Surrogate-model predictions for materials that may not exist.

Crystal & Space group & Functional & Remark & Result \\
\hline
In9Ga4Cu32Pd3 & Pbcn, No. 60 & ML-r²SCAN & - & formation energy -0.1 eV/atom \\
scandium phosphate (100) covered by calcium iodide (0001) & - & ML-r2SCAN+rVV10 with HSE06 band edges & - & valence-band edge of CaI2 above that of ScPO4 2.2 eV \\
amorphous Al0.6B0.4O1.29N0.14 on GaN & - & ML-r2SCAN with hybrid band edges & a learned potential made the glass; this method failed a lab check & electron injection barrier 3.4 eV \\
monolayer WSi2N4 in contact with Td-WTe2 & - & ML-r2SCAN+rVV10 & - & work of separation without relaxation 0.3 J/m^2 \\